Wherever a method is named below, the value is a machine-learned estimate of what it would give, not a calculation or measurement. Some random noise has been added.

With exchange and correlation described by ML-predicted r2SCAN, the relaxed work of adhesion for the Ag (111)/InTaO4 (010) (wolframite structure) interface with Cl at a dose of 1.0e15 cm^-2 (remark: not checked against measurements) is about 0.1 J/m^2.
The ML-predicted HSE06 result for the E_bind (neutral pair from neutral constituents, positive = bound) of Te on O's site next to interstitial Zr in Cu2O (Pn-3m) is 0.3 eV.
Note on K on Si (111) with one Ni atom in an interstitial position at the interface (remark: an idealized interface): best-site segregation energy (interface minus semiconductor interior) with ML-predicted r2SCAN is about -0.57 eV.
ML-predicted r2SCAN puts the segregation energy (energy change on moving the dopant from inside the semiconductor to its most stable interface site) for the Hf_i defect located at the Si (111)/NbO (relaxed from COD 1010410) boundary (remark: an idealized interface) at -3.0 eV.
The predicted work of separation (relaxed, with the impurity staying on whichever surface gives the lower energy) for a film of Nb (110) on HfSi2 (111) (C49 structure) with 1.3e15 atoms/cm² of N at the interface (remark: this method has passed no lab check, and failed one on pairs that react), using ML-predicted r2SCAN+rVV10, is 1.3 J/m^2.
For a system consisting of a vacancy of Zn next to Co on In's site in InGaZnO4 (P2/m, an ordered alloy), the ML-predicted HSE06 E_b (energy released on pairing) for neutral defects is 0.40 eV.
For a Mn–P defect pair (Mn_Ge–P_Ge) in diamond-cubic Ge (Fd-3m), we find the ML-predicted HSE06 binding energy (positive if they attract) (between neutral defects) to be 2.1 eV.
